Within ML-r2SCAN, a neutral V_Ga center in Ga2SiO5 (Cmcm) (Ga-rich) is found to have a formation energy of 8.96 eV. Within ML-r2SCAN, a neutral O vacancy in Li2Hf3O7 (P21/m) (O-rich) is found to have a formation energy of 6.57 eV.